crystal  space group  functional  static ε$_r$
Ca4TlGa5Se7S6  Pm  ML-r2SCAN and r2SCAN+rVV10  14
NaMnP  P4/nmm, #129  ML-r2SCAN+rVV10 and HSE06  12
Li$_2$YZnCrSnS$_7$  P$\bar{1}$, #2  ML-r2SCAN  14
Ca$_3$In$_2$P$_4$  Pnnm, #58  ML-r2SCAN and r2SCAN+rVV10  18
CaSnO$_2$  P2$_1$/c, #14  ML-HSE06  12
NaTa$_3$O$_8$  C2/c, #15  ML-r2SCAN  28
Rb$_4$GaTe$_3$O$_6$F$_7$  P1, #1  ML-r2SCAN  8
NiAs2O4  P42/mbc  ML-r2SCAN+U, with HSE06's ε∞  8
Y$_2$Ti$_3$O$_9$  Pna2$_1$, #33  ML-PBE0  58
Li$_2$LaYO$_6$  C2/m, #12  ML-r2SCAN+U and HSE06  14
ordered Mg$_{0.875}$Zn$_{0.125}$O  P4$_2$/mbc, #135  ML-r2SCAN  11
Ti$_5$InBi$_5$Pd$_2$Pt$_4$  P1, #1  ML-r2SCAN  31
BaHf$_3$MgO$_{10}$  Pm, #6  ML-r2SCAN+U and HSE06  16
Li$_8$Sb$_2$Se  Immm, #71  ML-r2SCAN  15
PbSbF7  P21  ML-r2SCAN  14
Na$_3$Sr$_3$GaP$_4$  P6$_3$mc, #186  ML-r2SCAN and r2SCAN+rVV10  14
AgMg$_2$AlSe$_4$  I$\bar{4}$2m, #121  ML-r2SCAN and r2SCAN+rVV10  7
Zr$_3$Pt$_4$Sb$_4$  P$\bar{4}$3m, #215  ML-r2SCAN and r2SCAN+rVV10  19
BaSiMoO$_6$  P312, #149  ML-r2SCAN  20
Ba2Ag(SbO4)2  C2/m  ML-r2SCAN and HSE06  11
Na2Cr2SiS6  Pmmn  ML-r2SCAN and r2SCAN+rVV10  9
Ba$_2$CaGa$_2$P$_4$  C2/m, #12  ML-r2SCAN and r2SCAN+rVV10  18
Ba$_2$EuPH$_2$O$_4$  C2/c, #15  ML-r2SCAN  17
WO(As2O7)  Cc  ML-r2SCAN and r2SCAN+rVV10  11